Compound; Symmetry; Functional; Result
tetragonal Ga3In9Mn15Ti5; P-42m; ML-DFT (r2SCAN); log-log slope of magnetic moment versus volume 0.8
monoclinic AsH11C15N3O; P2_1; ML-r²SCAN+rVV10; vibrational free energy at 298 K 185 meV/atom